Rough figures, taken from calculations and perturbed at random

compound  space group  case  functional  remark  result
rutile SnO2  -  F on O's site next to a vacancy of Sn  approximate HSE06  the host may rearrange around F_O–v_Sn(+1); the host may rearrange around F_O–v_Sn(0); F_O–v_Sn can rearrange into a lower defect  (+1/0) level measured from the valence band maximum 1.51 eV
rutile GeO2  P42/mnm  Ga on Ge's site next to Ga on Ge's site  approximate HSE06  -  binding energy when E_F lies at the valence band's top 0.63 eV
wurtzite ZnO  P63mc  N_O-Li_i complex  approximate HSE06  -  binding energy of the pair in charge state 0 0.98 eV
hafnon, HfSiO4  -  complex of nitrogen replacing an oxygen atom and a vacancy on the oxygen site  approximate HSE06  -  binding energy of the pair in charge state -1 0.63 eV
4H-SiC  P63mc  nearest-neighbor pair of Mg on the Si site and Mg in place of one Si atom  approximate HSE06  Mg_Si–Mg_Si(-4) may not be converged; Mg_Si–Mg_Si can rearrange into a lower defect  binding energy with the Fermi level at the conduction band's bottom -1.65 eV
fluorite CaF2  -  Ca vacancy directly beside the H_i defect  approximate HSE06  -  binding energy at E_F = mid-gap 2.44 eV
monoclinic Ga2O3  -  Mg on the Ga site next to a missing Ga atom  approximate HSE06  Mg_Ga–v_Ga(+1) can rearrange into a lower defect; the host may rearrange around Mg_Ga–v_Ga(+1); Mg_Ga–v_Ga can rearrange into a lower defect; v_Ga(+1) can rearrange into a lower defect; the host may rearrange around v_Ga(+1); v_Ga can rearrange into a lower defect  binding energy of the +1 complex 0.22 eV
c-Si  -  first-neighbour pair formed by C occupying one Si site and the P-on-Si substitution  approximate HSE06  -  binding energy of the complex formed via C_Si(0) + P_Si(+1) + 2 e⁻ → C_Si–P_Si(-1) -0.01 eV
zinc-blende SiGe  -  C_Si-V_Ge complex, an ordered alloy  approximate HSE06  C_Si–v_Ge(-2) can rearrange into a lower defect; C_Si(0) can rearrange into a lower defect; v_Ge(-3) can rearrange into a lower defect  binding energy for E_F pinned at the conduction band's bottom 0.36 eV
hexagonal BN  -  C on N's site next to a vacancy of B  approximate HSE06  C_N–v_B can rearrange into a lower defect; v_B can rearrange into a lower defect  defect-pair binding energy for C_N(-1) + v_B(-1) → C_N–v_B(-2) 0.23 eV
YF3  -  0 state of O on interstitial sites, orthorhombic  approximate r2SCAN  -  migration energy (in all three dimensions) 0.39 eV
Al  Fm-3m  interstitially diffusing O, fcc  approximate r2SCAN  -  migration barrier (in all three dimensions) 1.5 eV
monoclinic ZrO2  P21/c  calcium replacing a zirconium atom next to silicon on the zirconium site  approximate HSE06  the host may rearrange around Ca_Zr–Si_Zr(0); the host may rearrange around Ca_Zr(0)  binding energy of the neutral pair 1.24 eV
ferroelectric orthorhombic HfO2  -  nearest-neighbor pair of a C_O substitution and C replacing an O atom  approximate HSE06  a level of C_O–C_O may be missing  binding energy associated with C_O(-1) + C_O(0) → C_O–C_O(-1) 4.3 eV
wurtzite GaN  -  H interstitial as a nearest neighbour of Mg on the Ga sublattice  approximate HSE06  -  pair binding energy at total charge 0 0.81 eV
diamond (C)  -  Ge_C-C_i pair  approximate HSE06  -  binding energy (positive if they attract) (Ge_C(0) + C_i(0) → Ge_C–C_i(0)) 1.63 eV
Hf0.5Zr0.5O2 in hafnia's polar orthorhombic form, with Hf and Zr in alternate (001) planes  -  La on Hf's site next to Ti on Hf's site  approximate HSE06  -  energy of the 0/-1 transition above the valence band top 0.78 eV
zinc-blende ZnTe  -  +1 state of Zr(i), unpaired electrons: 3  approximate r2SCAN  The search reached its limit of time before it had tried every likely hop, so a lower path is likelier than usual; If the spin changes on the way, to 1 unpaired electrons, the barrier in r2SCAN could be as low as 1.38 eV  energy barrier for diffusion (excluding formation) (in all three dimensions) 1.72 eV
CuAu-I ordered InGaAs2  -  Si_Ga substitution next to interstitial H, an ordered alloy  approximate HSE06  -  binding energy associated with Si_Ga(+1) + H_i(+1) + 2 e⁻ → Si_Ga–H_i(0) 0.34 eV
SnO  -  interstitial Al with charge +1, tetragonal  approximate r2SCAN  r2SCAN's barrier changed by +0.39 eV from the smaller supercell to the larger, so it may not be converged in the cell's size  migration barrier (within the (0 0 1) plane) 1.79 eV
ZnS  -  diffusing Pd interstitials [0], zinc-blende  approximate HSE06  -  rate-limiting migration barrier (in all three dimensions) 0.26 eV
rhombohedral LaAlO3  -  interstitial He atom in charge state 0  approximate r2SCAN  -  hopping barrier for long-range diffusion (in all three dimensions) 0.77 eV
ZrSiO4  I41/amd  nitrogen migration by the vacancy mechanism, zircon-type, on O's site, paired with a vacancy of O, charge -1  approximate r2SCAN  At the highest saddle the closed shell isn't the lowest electronic state  long-range migration barrier (in all three dimensions) 3.88 eV
beta-Si3N4  P63/m  first-neighbour pair formed by Hf substituting for Si and substitutional Si on the N site  approximate HSE06  -  binding energy evaluated at mid-gap 0.17 eV